Machine-learning estimates, not calculations

When Ru(i) diffusion in silicon carbide (F-43m) (3C, neutral) is calculated with ML-predicted DFT-r2SCAN, the migration barrier is 2.15 eV.
We ran ML-estimated DFT-HSE06 on C on O's site next to W on Hf's site in monoclinic HfO2 (P21/c) and found that its E_bind ((C(O)–W(Hf)) (q = +4) from C(O) (q = +3) + W(Hf) (q = +1), positive means attraction) is 0.51 eV.